Compound & Functional & Schottky barrier to the conduction band [eV] \\
\hline
copper (001)/potassium tantalate (110) stack & ML-r2SCAN+rVV10 with HSE06 band edges & -0.4 \\
tantalum (110)/potassium bromide (110) stack & ML-r2SCAN+rVV10 with HSE06 band edges & 1.4 \\
beryllium (0001)/zinc blende-structured silicon carbide (110) stack & ML-r2SCAN+rVV10 with HSE06 band edges & 0.5 \\
CuZn (110)/lanthanum scandate (010) stack & ML-r2SCAN+rVV10 with HSE06 band edges & 3.0 \\
Re(0001) on KTaO3(110) (cubic perovskite structure) & ML-r2SCAN+rVV10 with HSE06 band edges & -0.2 \\
cobalt aluminide (110)/calcium molybdate (112) stack & ML-r2SCAN+rVV10 with HSE06 band edges & 0.6 \\
copper (001)/barium fluoride (110) stack & ML-r2SCAN+rVV10 with HSE06 band edges & 3.7 \\
iron (110)/calcium molybdate (001) stack & ML-r2SCAN+rVV10 with HSE06 band edges & 0.7 \\
CoAl(110) on GaPO4(01−12) (berlinite structure) & ML-r2SCAN+rVV10 with HSE06 band edges & 2.4 \\
antimony (0001)/yttrium orthoaluminate (010) stack & ML-r2SCAN+rVV10 with HSE06 band edges & 3.7 \\
beryllium (0001)/rutile-structured titanium dioxide (101) stack & ML-r2SCAN+rVV10 with HSE06 band edges & 0.4 \\
vanadium (110)/Hf-ended strontium hafnate (101) stack & ML-r2SCAN+rVV10 with HSE06 band edges & 1.7 \\
rhodium (001)/polar orthorhombic hafnia-structured zirconia (110) stack & ML-r2SCAN+rVV10 with HSE06 band edges & 2.6 \\
CuAu (101)/lithium fluoride (110) stack & ML-r2SCAN+rVV10 with HSE06 band edges & 6.3 \\
cobalt aluminide (110)/disilicon dinitride oxide (010) stack & ML-r2SCAN+rVV10 with HSE06 band edges & 4.1 \\
cobalt (0001)/tin dioxide (110) stack & ML-r2SCAN+rVV10 with HSE06 band edges & -0.2 \\
Cu$_3$Au (111)/tungsten trioxide (001) stack & ML-r2SCAN+rVV10 with HSE06 band edges & 0.3 \\
Tl(0001) on Y2O3(110) (bixbyite structure) & ML-r2SCAN+rVV10 with HSE06 band edges & 2.3 \\
Cu3Au(111) on CaF2(111) (fluorite structure) & ML-r2SCAN+rVV10 with HSE06 band edges & 4.1 \\
Zn(0001) on GeO2(100) (rutile structure) & ML-r2SCAN+rVV10 with HSE06 band edges & -0.2 \\
barium (110)/aluminum nitride (11$\bar{2}$0) stack & ML-r2SCAN+rVV10 with HSE06 band edges & 2.3 \\
CuZn(110) on TiO2(110) (rutile structure) & ML-r2SCAN+rVV10 with HSE06 band edges & 0.4 \\
thallium (0001)/lithium aluminate (100) stack & ML-r2SCAN+rVV10 with HSE06 band edges & 2.0 \\
vanadium (110)/aluminum fluoride (10$\bar{1}$0) stack & ML-r2SCAN+rVV10 with HSE06 band edges & 3.5 \\
Cu$_3$Au (111)/ceria (111) stack & ML-r2SCAN+rVV10 with HSE06 band edges & 0.8 \\
gold (111)/bismuth oxide ($\bar{1}$01) stack & ML-r2SCAN+rVV10 with HSE06 band edges & 2.1 \\
cadmium (0001)/ceria (111) stack & ML-r2SCAN+rVV10 with HSE06 band edges & 0.8 \\
Sb(0001) on ZrO2(101) (tetragonal zirconia structure) & ML-r2SCAN+rVV10 with HSE06 band edges & 1.9 \\
ruthenium aluminide (110)/lanthanum gallate (120) stack & ML-r2SCAN+rVV10 with HSE06 band edges & 2.3 \\
thallium (0001)/calcium fluoride (110) stack & ML-r2SCAN+rVV10 with HSE06 band edges & 3.9 \\
cobalt (0001)/potassium tantalate (110) stack & ML-r2SCAN+rVV10 with HSE06 band edges & -0.3 \\
Rh(111) on ZrO2(111) (baddeleyite structure) & ML-r2SCAN+rVV10 with HSE06 band edges & 1.9 \\